| compound | space group | theory | IIR of the strongest band [km/mol] |
|---|---|---|---|
| ZnFeSO | P-4, tetragonal | ML-r2SCAN meta-GGA | 660 |